Estimates, from a fitted model

For each compound: ML-estimated highest phonon frequency [THz]; ML-estimated formation enthalpy [eV/atom]; ML-estimated bulk modulus [GPa]; ML-estimated thermal conductivity [W/(cm K)]
GeHf2Si | 12 -0.8 152 0.171
Ba2O10Sb2Si2Zn | 30 -2.6 66 0.0137
C2Cl3Cu | 38 -0.25 12.8 0.0133
CCs | 51 -0.02 14.7 0.0155
K2Co(MoO4)2 | 28 -2.0 35.3 0.0187
Ca4In3NdO10 | 20 -2.8 128 0.0200
CaRu0.37Pt0.63O3 | 20 -1.9 169 0.0365
Ir3Ta2 | 6.2 -0.64 295 0.192
AuF5Sn | 19 -2.0 21.8 0.0107
Ag2S2Se [No. 166] | 11 -0.09 39.3 0.0353
ZrAgF5 | 18 -3.2 47.7 0.0086
FeNaSb | 7.5 -0.25 42.6 0.0421
AlBr3O9 | 27 -0.51 26.4 0.0234
CdH2 [No. 225] | 39 0.17 32.9 0.0379
InO6Pt2Sb | 22 -1.2 202 0.093
LiLuO2 | 19 -3.2 110 0.060
SO | 28 -0.9 9.1 0.0433
Zn2Cl0.4NF0.6 | 21 -1.0 88 0.0375
AgCCdFO3 [No. 187] | 44 -1.4 75 0.0157
Cs2MnB7 | 30 -0.17 79 0.128
C2ClCo | 43 -0.02 35.3 0.093
Li0.63La2Cu0.37O4 | 20 -3.2 120 0.0236
I9Na3V2 | 7.4 -1.0 12.9 0.0063
Be3As2 (beryllium arsenide) | 18 -0.28 83 0.162